TaNi2 (P6_3/mmc, no. 194), Ni interstitial migration, path: the easiest
functional: ML-r²SCAN on a learned potential's paths
migration barrier: 0.52 eV

Ga3Ta8Ir8Al3Sn5 (Pmm2, no. 25)
functional: ML-r2SCAN
electronic permittivity by r2SCAN: 18.2

Ag2GaBSe4 (I-4, no. 82), (101) face
functional: ML-r2SCAN
surface energy: 0.28 J/m2

BiAuO2 (C2/m)
functional: ML-DD-RSH-CAM with spin-orbit coupling
predicted band gap: 2.07 eV